Machine-learning estimates, not calculations

NiAs-type RhTe(10-11) on top of hexagonal CdSe(11-20) was studied in surrogate r2SCAN+rVV10 (remark: this method failed a lab check: work of separation), where its work of separation per unit area equals 0.9 J/m^2.